monoclinic In2Ge2O7 (010)/cubic BeS (110) stack / ML-r²SCAN+rVV10 with HSE06 band edges / valence band lineup (film measured from the substrate): -2.0 eV
orthorhombic PdSe2 (001)/orthorhombic YF3 (010) stack / ML-r²SCAN+rVV10 with HSE06 band edges / valence band lineup (film measured from the substrate): 5.5 eV